# Surrogate-model predictions for known or invented materials (not first-principles results)

We ran ML-r2SCAN shifted to the HSE06 gap on Ac₅Tb₃Nd₂B₁₀O₃₀ [Fm-3m] and found that its refractive index extrapolated to infinite wavelength is 1.82. We ran ML-r2SCAN+rVV10 on Lu₆Cd₄HgTe₂Se₁₂ [P1] and found that its formation energy with SOC is -1.42 eV atom⁻¹. We ran ML-DFT (r2SCAN) on ordered Mg₂Si₀.₂₅Ge₀.₇₅O₄ [C2/c] and found that its universal anisotropic index is 0.211. When the Zr-W-Pt compound ZrW₂Pt₉ [P4/mmm] is calculated with ML-DFT (r2SCAN), the reflectivity for light of wavelength 450 nm is 60.9 %.